Machine-learning estimates, not calculations

Compound & Theory & Ideal work of separation (W$_{sep}$) [J/m2] \\
\hline
SiB$_{3}$(100) grown on ZnTe(110) & ML-estimated r²SCAN+rVV10 & 1.78 \\